Values estimated by a neural network for possibly hypothetical materials (not simulated directly).

Within ML-r²SCAN+rVV10, the trigonal MgCl2(0001)/orthorhombic Rh2S3(100) interface (remark: this method failed a lab check) is found to have a work per unit area to separate the interface into two free surfaces of 0.26 J m⁻².
Within ML-r²SCAN+rVV10, P63/mmc K3As(0001) on I-42d CuInS2(110) (remark: this method failed a lab check) is found to have a work per unit area to separate the interface into two free surfaces of 0.79 J m⁻².
the cubic RuSe2(100)/rhombohedral NaRhO2(10-14) interface was studied in ML-r²SCAN+rVV10 (remark: this method failed a lab check), where its work per unit area to separate the interface into two free surfaces equals 1.10 J m⁻².
the tetragonal Nb5Te4(100)/orthorhombic AlInN2(010) [wurtzite (10-10)] interface was studied in ML-r²SCAN+rVV10 (remark: this method failed a lab check), where its work per unit area to separate the interface into two free surfaces equals 0.81 J m⁻².
the cubic Au(111)/tetragonal ZrH2(101) interface was studied in ML-r²SCAN+rVV10 (remark: this method failed a lab check), where its work per unit area to separate the interface into two free surfaces equals 2.38 J m⁻².
Within ML-r²SCAN+rVV10, the hexagonal Co(10-10)/orthorhombic PdSe2(001) interface (remark: this method failed a lab check) is found to have a work per unit area to separate the interface into two free surfaces of 1.84 J m⁻².
the cubic Na2Te(110)/cubic BaSnO3(100) interface was studied in ML-r²SCAN+rVV10 (remark: this method failed a lab check), where its work per unit area to separate the interface into two free surfaces equals 0.94 J m⁻².
Fm-3m LaSb(100) on Pnma Sb2S3(100) was studied in ML-r²SCAN+rVV10 (remark: this method failed a lab check), where its work per unit area to separate the interface into two free surfaces equals 0.49 J m⁻².
the cubic NaBr(100)/orthorhombic BaCu4S3(011) interface was studied in ML-r²SCAN+rVV10 (remark: this method failed a lab check), where its work per unit area to separate the interface into two free surfaces equals 0.39 J m⁻².
Fm-3m LiI(100) on P63/mmc WSe2(0001) was studied in ML-r²SCAN+rVV10 (remark: this method failed a lab check), where its work per unit area to separate the interface into two free surfaces equals 0.25 J m⁻².
the cubic ScNiBi(110)/monoclinic GaTe(20-1) interface was studied in ML-r²SCAN+rVV10 (remark: this method failed a lab check), where its work per unit area to separate the interface into two free surfaces equals 0.55 J m⁻².
Within ML-r²SCAN+rVV10, the cubic LiF(100)/cubic AlP(110) interface (remark: this method failed a lab check) is found to have a work per unit area to separate the interface into two free surfaces of 0.49 J m⁻².
Within ML-r²SCAN+rVV10, R-3m RbTmO2(10-14) on Pm-3m SrMnO3(110) (remark: this method failed a lab check) is found to have a work per unit area to separate the interface into two free surfaces of 0.84 J m⁻².
the orthorhombic NiSi(001)/cubic InP(110) interface was studied in ML-r²SCAN+rVV10 (remark: this method failed a lab check), where its work per unit area to separate the interface into two free surfaces equals 1.55 J m⁻².
P-4m2 InGaP2(100) [zincblende (110)] on P21/c As2S3(010) was studied in ML-r²SCAN+rVV10 (remark: this method failed a lab check), where its work per unit area to separate the interface into two free surfaces equals 0.37 J m⁻².
the orthorhombic LaYO3(100)/hexagonal NbGe2(0001) interface was studied in ML-r²SCAN+rVV10 (remark: this method failed a lab check), where its work per unit area to separate the interface into two free surfaces equals 1.65 J m⁻².